# Estimates from a network trained on simulations for possibly hypothetical materials (not simulated directly)

- hexagonal RbHTe (P6₃/mmc, hexagonal), (10-13) surface: ML-r2SCAN ionization energy 4.2 eV
- orthorhombic gallium aluminum sulfide (GaAlS₃) (Cmc2₁, orthorhombic), (110) surface: ML-r2SCAN+rVV10 ionization energy 6.8 eV
- Mg(OH)Br (P-3m1), (0001) surface: ML-r2SCAN ionization energy 7.0 eV
- rhombohedral strontium manganese trioxide (R-3m, rhombohedral), (10-17) surface: ML-r2SCAN+U+rVV10 ionization energy 5.7 eV
- tetragonal magnesium zinc manganese oxide (Mg₃₀ZnMnO₃₂) (P4/mmm, tetragonal), (001) surface: ML-r2SCAN+U ionization energy 3.8 eV
- cubic Rb(As₄O₆)(BF₄) (F-43m, cubic), (331) surface: ML-r2SCAN ionization energy 6.8 eV
- In2O3 (P31c), (10-12) surface: ML-r2SCAN+rVV10 ionization energy 6.4 eV
- monoclinic CdGeO₂(OH)₂ (C2/m, monoclinic), (100) surface: ML-r2SCAN ionization energy 6.5 eV